Estimates, from a fitted model

For each compound: ML-estimated volume per atom [Å³]; ML-estimated thermal conductivity λ [W/(cm K)]
Pbcm CaTa2O4 is 12.44 0.08
GaBH6O4N2I5 is 19.57 0.011
Sc2PCl2 is 21.3 0.15
trigonal ZrSe1.81S0.19 (P-3m1) is 24.8 0.041
Cs2SrSn3Se8 is 33.8 0.0046
K2Ge3MoO9 is 14.74 0.024
ScAs2H4PO7 is 12.45 0.015
monoclinic Ho2Sc3Ge4 (P2_1/c) is 20.8 0.073
ErPt2Si2 is 16.75 0.22
BaLaAgTe3 is 33.6 0.008
CuB0.02H3C5BrN1.98O2 is 12.81 0.020
Li3CdB5S10 is 19.20 0.025
Ba3InS6Y is 26.6 0.0078
Sr3LiRu2S9 is 21.3 0.012
FeH2N4Se2 is 15.29 0.033
Rb2Ga6Ge3Te14 is 33.0 0.008
SmCr2CoO8 is 13.38 0.026
KTaP2O9 is 14.88 0.030
Y4InNi is 26.3 0.024
Zr7TiC6NCl4 is 15.29 0.09
CaNiHSi is 15.12 0.23
Cu6O8Ti is 11.70 0.031
ZrNi5B2O10 is 9.69 0.040
YCu3 is 16.34 0.30
PrBS2.55O0.45 is 19.58 0.015
SrSe3 is 26.2 0.012
Co3Mo7S2Se7 is 17.96 0.018
LiTa3B2O11 is 11.26 0.028
monoclinic SiH8Cl2O2F4 (C2/c) is 12.49 0.012
BaFe2S0.2Se2.8 is 24.7 0.013
SiNa2S3 is 22.7 0.016
Ba2GeO4 is 17.03 0.022